Predictions of a model fitted to DFT for materials that may not exist

Calculations on Rb2Na2RuO4 in C2/m with ML-r2SCAN shifted to the HSE06 gap yield a direct absorption onset at α = 10 μm⁻¹ of 2.91 eV.